Estimates, from a fitted model

For each compound: ML-estimated microhardness [GPa]; ML-estimated bulk modulus B [GPa]; ML-estimated volume per atom [Å³ per atom]
ScBi5Al2: 1.58 48.1 28
I-42m Zn0.66Fe0.34Cu2GeSe4: 2.82 66 22
EuSmAgSe3: 1.65 50.0 26
NdCd3P3: 3.48 62 24
cubic Cs2LiSi17 (Fd-3m): 7.2 79 21
ORh3C: 5.8 195 11.8
Na0.5Pt0.5: 2.51 83 18.1
Ti3Si0.42Ge0.58C2: 3.38 173 12.1
SrNiO: 5.8 87 16.9
PtFe2: 2.90 165 13.6
ErFeGe3: 4.02 101 17.5
Cl3S4: 0.497 7.6 27
CdBi: 0.80 34.9 30
In7AgTe9S2: 1.45 29.1 33
K2CsZn2H5C4O14: 2.14 31.6 12.1
TiGeIr: 7.3 204 15.1